Estimated by a model fitted to DFT

crystal	symmetry	case	method	remark	result
α-quartz SiO2	-	interstitial Na next to interstitial O	estimated HSE06	-	pair binding energy (Na_i(+1) + O_i(-1) → Na_i–O_i(0)) 1.59 eV
β-Si3N4	P63/m	first-neighbour pair formed by the N monovacancy and the As-on-N substitution	surrogate HSE06	-	stabilization energy of the pair in As_N(0) + v_N(+1) → As_N–v_N(+1) 0.94 eV
zincite (ZnO)	-	N on O's site next to S on O's site	ML-HSE06	shallow levels aren't counted	energy of the +1/0 transition above the valence band top 0.9 eV
monoclinic HfO2	-	La_Hf-F_i pair	ML-estimated HSE06	-	fixed-charge binding energy for La_Hf(0) + F_i(0) → La_Hf–F_i(0) 1.79 eV
4H-SiC	-	Nb in place of one C atom next to Se in place of one C atom	estimated HSE06	shallow levels aren't counted	+1/0 level, VBM-referenced 2.71 eV
Hf0.5Zr0.5O2 in hafnia's polar orthorhombic form, with Hf and Zr in alternate (001) planes	-	Ag_Hf substitutional defect in the first coordination shell of the C_O substitutional defect	estimated HSE06	-	Fermi-level-dependent binding energy at the conduction band's bottom -0.89 eV
silicon	-	one S atom in place of a host Si atom paired with an extra Mn atom between lattice sites at nearest-neighbour distance	ML-estimated HSE06	-	neutral complex dissociation energy 1.5 eV
wurtzite GaN	-	nearest-neighbor pair of a W_Ga substitution and W on the Ga site	estimated HSE06	-	pair binding energy (W_Ga(+1) + W_Ga(+2) → W_Ga–W_Ga(+3)) -0.44 eV
α-Al2O3	-	Ga substituting for Al next to P on the Al sublattice	estimated HSE06	shallow levels aren't counted	-4/-6 level relative to the VBM 8 eV
m-ZrO2	-	nearest-neighbour pair of substitutional W on the Zr site and Zn at a site normally held by Zr	surrogate HSE06	-	energy gain upon W_Zr(+2) + Zn_Zr(0) → W_Zr–Zn_Zr(+2) 0.41 eV
monoclinic Ga2O3	-	As_O-Hf_Ga complex	ML-predicted HSE06	shallow levels aren't counted	transition level above valence band (+2/+1) 2.09 eV
wurtzite AlN	P63mc	P_N-V_Al pair	estimated HSE06	shallow levels aren't counted	ε(-2/-3) referenced to the valence band edge 3.6 eV